Task: estimate the ML-DD-RSH-CAM result for interstitial Ta in gadolinium tantalate (C2/c) (remark: further charges may be stable).
Answer: ε(+1/0) − Ev 5.2 eV

Task: estimate the ML-DFT (r2SCAN) result for Ca2Al2In3Ni9Sn (P-4).
Answer: plasma energy ħω_p 3.7 eV